A fitted model's guesses (not simulated directly):

Q: What does ML-r²SCAN+rVV10 give for bilayer Bi4Te3Se3 (remark: this method failed a lab check)?
A: The work of separation is 0.292 J/m².

Task: estimate the ML-r²SCAN+rVV10 result for two-layer La$_{2}$I$_{5}$ (remark: this method failed a lab check).
Answer: work of separation 0.222 J/m²